Rough figures, taken from calculations and perturbed at random.

The table lists the approximate hybrid DFT (HSE06) Eb for Fermi energy at the valence band edge (energy released on pairing) for the Mn–F complex (Mn(Ga)–Fᵢ) in gallium nitride (GaN) (remark: Mn_Ga–F_i can rearrange into a lower defect; F_i can rearrange into a lower defect) as -0.03 eV.
Applied to the C–Mg complex (C(Si)–Mg(Si)) in β-N₄Si₃ (P6₃/m) (remark: some electrons of C_Si–Mg_Si(-4) may be the host's own; C_Si–Mg_Si(-4) may not be converged), approximate hybrid DFT (HSE06) gives the (2-/4-) thermodynamic transition level below the conduction band edge as 0.9 eV.
For AlAs(110) on an Ag₂GeS₃(100) substrate, the band offset VBM(AlAs) − VBM(Ag₂GeS₃) expected from approximate r2SCAN+rVV10 with HSE06 band edges is 0.73 eV.
Evaluating the band offset VBM(MgSiAs₂) − VBM(AlN) for MgSiAs₂(100) on an AlN(101̄0) substrate with approximate r2SCAN+rVV10 with HSE06 band edges gives 2.63 eV.
In the approximate DFT (r2SCAN) description of the N–P complex (N(C)–P(Si)) in 3C-CSi (F4̄3m), the metastable (+/0) thermodynamic transition level above the valence band edge is 1.0 eV.
The value we adopt for the approximate r2SCAN (VASP, unrelaxed, k points: 2) change in electron Schottky barrier height of the P-on-Si defect in atomic layer 3 (site 1, next to 4 Si atoms) of the Si/amorphous Ti₀.₃₃Si₀.₆₇ junction, sample 3 is -0.84 eV.
Density functional theory with approximate r2SCAN with HSE06 band edges puts the p-type Schottky barrier for La/In₂AsP(001) (remark: this method failed a lab check: a barrier's change between two contacts on one III–V crystal; this method failed a lab check: a barrier's change between two nitrides or other such compounds on Si or Ge) at 1.31 eV.
For N migration by the vacancy mechanism in AlAs (F-43m, zinc-blende, on As's site, paired with a vacancy of As, charge +1), the max. ETS over solute jumps expected from approximate DFT (r2SCAN) is about 3.00 eV.
Evaluating the (0/-) thermodynamic transition level above the valence band edge for P on S's site next to P on S's site in 2H-MoS2 (P63/mmc) (remark: P_S–P_S(0) has its parts in two layers; P_S–P_S(-1) has its parts in two layers) with approximate DFT (r2SCAN) gives about 0.30 eV.
We consider C replacing As at the interface between Al₀.₅Ga₀.₅As and the GaAs(001) substrate (1.56×10¹⁴ atoms/cm²), for which the approximate hybrid DFT (HSE06) interface segregation energy with respect to a bulk-like site in Al₀.₅Ga₀.₅As is -0.1 eV.
If you need the separation work for monoclinic ZrO₂(110) with a triclinic HfZrO₄(110) [baddeleyite (110)] overlayer, approximate r2SCAN+rVV10 gives 3.2 J m⁻².
Question: For Ge on Si's site next to N on Si's site in diamond cubic Si (Fd-3m), what is the Eb for Fermi energy at mid-gap (energy released on pairing) in approximate hybrid DFT (HSE06)? Answer: about 0.32 eV.
The interface segregation energy with respect to a bulk-like site in Si₀.₅Ge₀.₅ that approximate hybrid DFT (HSE06) assigns to N_Ge or N_Si at the Si₀.₅Ge₀.₅/Si(110) interface (1.19×10¹⁴ atoms/cm²) (remark: another sort of site lies lower; the alloy is an ordered stand-in) is about 0.0 eV.
Using approximate r2SCAN+rVV10 with HSE06 band edges, we find that the band offset VBM(SnS) − VBM(MoSi₂N₄) for MoSi2N4 on SnS (remark: this method failed a lab check: barrier for holes) is about 1.0 eV.
With approximate DFT (r2SCAN), the GB segregation free energy for Al alloyed with Se (T = 600 K) is about -0.4 eV.
Density functional theory with approximate DFT (r2SCAN) puts the work of adhesion Wad for rigid separation for largely disordered Mo₃Ca on top of HfO₂, with 4.5 interfacial O atoms per nm² (remark: a learned potential made the glass) at 2.99 J m⁻².
Question: For a Σ9(221) grain boundary in Cu with C in hole 1 and C in hole 3 and O for its roomy atom, what is the mean segregation energy ΔE_seg per point defect in approximate r2SCAN (Ansatz, on a learned potential's structure, mesh ang: 32)? Answer: -0.7 eV.
Estimated (2+/+) thermodynamic transition level below the conduction band edge for C on Al's site next to a vacancy of Al in alpha-Al2O3 (R-3c) (approximate hybrid DFT (HSE06)): 7.03 eV.
